Values estimated by a neural network for possibly hypothetical materials (not calculations):

| crystal | symmetry | theory | bare Drude plasma energy [eV] |
|---|---|---|---|
| TiAgPd | Cmcm, no. 63 | ML-DFT-r2SCAN | 3.62 |
| YHoGe2Rh2 | P4/mmm, no. 123 | ML-DFT-r2SCAN | 3.77 |
| Mg2Ag8Ga | Imm2 | ML-DFT-r2SCAN | 6.47 |
| LaPd2Zn10 | Fmmm, no. 69 | ML-DFT-r2SCAN | 4.89 |
| HfMnCo2Ir2Al2 | P-4m2, no. 115 | ML-DFT-r2SCAN | 2.61 |
| Sr9Ca2Ga10Ag24 | P2/m, no. 10 | ML-DFT-r2SCAN | 3.53 |
| Hf4Ge6SbTe | Amm2, no. 38 | ML-r2SCAN+rVV10 | 3.63 |
| Ti15Pt6Rh10Au9 | P-62m | ML-DFT-r2SCAN | 2.32 |
| La6YIn3Cu6 | Cmcm, no. 63 | ML-DFT-r2SCAN | 2.32 |
| VNi6Rh2 | R3, no. 146 | ML-DFT-r2SCAN | 3.31 |
| Li2Ni3Al2 | I4/mmm | ML-DFT-r2SCAN | 5.25 |
| Cu8PdIn2 | I4/mmm, no. 139 | ML-DFT-r2SCAN | 7.67 |
| Ta2AlSi | P21/m, no. 11 | ML-DFT-r2SCAN | 4.21 |
| CuZn8 | I4/mmm | ML-DFT-r2SCAN | 9.71 |
| ZnSn2Sb2 | I41/amd, no. 141 | ML-r2SCAN+rVV10 | 1.42 |
| Ho3Pt4 | R-3 | ML-DFT-r2SCAN | 3.04 |
| CaPd8Al4 | I4/mmm, no. 139 | ML-DFT-r2SCAN | 4.64 |
| Y5Ti2Ge3Te8 | P1, no. 1 | ML-r2SCAN+rVV10 | 1.51 |
| Hf2TiBa9 | P4/mmm, no. 123 | ML-DFT-r2SCAN | 1.57 |
| Ca2LaMgTe4 | P2/m | ML-r2SCAN+rVV10 | 2.81 |
| BaNi5As2 | Immm, no. 71 | ML-DFT-r2SCAN | 2.96 |
| BaSiNi5P4 | P-43m, no. 215 | ML-DFT-r2SCAN | 3.81 |
| AuAg2In | Fm-3m, no. 225 | ML-DFT-r2SCAN | 8.88 |
| IrMg5Mn2 | Immm | ML-DFT-r2SCAN | 3.49 |
| Y3Hf4NiAs7 | I4/mmm, no. 139 | ML-DFT-r2SCAN | 3.26 |
| Ta9Nb6Pt10S5 | Pm | ML-DFT-r2SCAN | 2.26 |
| Mg15Si | P-6m2, no. 187 | ML-DFT-r2SCAN | 5.13 |
| Ti2Cu3Ga | R-3m, no. 166 | ML-DFT-r2SCAN | 4.38 |
| CaPd9Y2 | P4/mmm, no. 123 | ML-DFT-r2SCAN | 4.11 |
| VLiCo4Si2 | P63/mmc, no. 194 | ML-DFT-r2SCAN | 2.46 |
| SrHf3InReGe3 | I-4m2, no. 119 | ML-DFT-r2SCAN | 2.46 |
| Ca5Zn | Cmmm | ML-DFT-r2SCAN | 3.58 |